Task: estimate the ML-r²SCAN+rVV10 result for amorphous Ge28As28S17Se27 (remark: a learned potential made the glass).
Answer: Young's modulus 25 GPa

Task: estimate the ML-r²SCAN+rVV10 result for C54H26Si11N9 glass (density 3.075 g/cm³) (remark: a learned potential made the glass).
Answer: Young's modulus 430 GPa

Task: estimate the ML-r²SCAN+rVV10 result for amorphous Si77Ca10B7Zr6 oxynitride with 50% N (remark: a learned potential made the glass).
Answer: Young's modulus 133 GPa

Task: estimate the ML-r²SCAN result for non-crystalline Co72Y28 (at.%) (remark: a learned potential made the glass; the modulus is about 15% above a fully relaxed glass's).
Answer: Young's modulus 83 GPa

Q: What does ML-r²SCAN+rVV10 give for Hf0.8Si0.2O0.94N0.71 glass (remark: a learned potential made the glass)?
A: The Young's modulus is 157 GPa.

Task: estimate the ML-r²SCAN+rVV10 result for amorphous Pt51Zr28Y21 oxide (remark: a learned potential made the glass).
Answer: Young's modulus 98 GPa

Task: estimate the ML-r²SCAN+rVV10 result for amorphous Si74Al23B3 oxide (remark: a learned potential made the glass).
Answer: Young's modulus 72 GPa

Q: What does ML-r²SCAN+rVV10 give for (ZnO)0.45(GeO2)0.3(MgO)0.25 glass (remark: a learned potential made the glass)?
A: The Young's modulus is 92 GPa.

Task: estimate the ML-r²SCAN+rVV10 result for amorphous Y79B21 oxynitride with 24% N (remark: a learned potential made the glass).
Answer: Young's modulus 102 GPa

Task: estimate the ML-r²SCAN result for non-crystalline Ti65Nb22Si13 (at.%) (remark: a learned potential made the glass; the modulus is about 15% above a fully relaxed glass's).
Answer: Young's modulus 115 GPa

Q: What does ML-r²SCAN+rVV10 give for amorphous Si73Co17Ga10 oxynitride with 50% N (remark: a learned potential made the glass)?
A: The Young's modulus is 151 GPa.

Q: What does ML-r²SCAN+rVV10 give for Ga85Sn8S7 glass (at.%) (remark: a learned potential made the glass)?
A: The Young's modulus is 68 GPa.

Task: estimate the ML-r²SCAN+rVV10 result for (In2O3)0.399(ZnO)0.378(TeO2)0.224 glass (remark: a learned potential made the glass).
Answer: Young's modulus 91 GPa

Task: estimate the ML-r²SCAN+rVV10 result for amorphous As5Te40S55 (remark: a learned potential made the glass).
Answer: Young's modulus 15 GPa

Task: estimate the ML-r²SCAN+rVV10 result for (Nb2O5)0.581(HfO2)0.291(Al2O3)0.128 glass (remark: a learned potential made the glass).
Answer: Young's modulus 84 GPa

Q: What does ML-r²SCAN+rVV10 give for (Bi2O3)0.299(BaO)0.494(ZrO2)0.208 glass (remark: a learned potential made the glass)?
A: The Young's modulus is 40 GPa.